# Output of a DFT surrogate for materials that may not exist

We ran ML-r2SCAN+rVV10, quasi-harmonic to first order on ordered Cs₂Te₀.₅Se₀.₅ (space group P4/mmm) and found that its mean linear thermal expansion at 300 K by r2SCAN is 24.7 10⁻⁶/K.
We ran ML-r2SCAN on Zr₉Ta₄Pt (space group P6₃/mmc) and found that its plasma frequency is 1.99 eV.
When amorphous Al89W6Ni5 oxynitride with 58% N is calculated with ML-r2SCAN (remark: a learned potential made the glass), the static dielectric constant is 10.7.
When V₂CdSi₃ (space group P1) is calculated with ML-r2SCAN, the formation energy is -0.22 eV/atom.
We ran ML-r2SCAN on the (11-20) surface of Ca3MnS5 (space group P63/mcm) and found that its surface energy is 0.58 J/m2.
When a-Ge₀.₂₉Se₀.₂₇Te₀.₂₄Si₀.₂ is calculated with ML-r2SCAN+rVV10 (remark: a learned potential made the glass), the Young's modulus is 26.7 GPa.
We ran ML-r2SCAN+rVV10 with HSE06 band edges on Ir(111) on ZnF2(110) (rutile structure) and found that its electron barrier is 2.04 eV.
When the (001) surface of KNaPtO2 (space group P21/m) is calculated with ML-r2SCAN+rVV10, the ionization energy is 1.71 eV.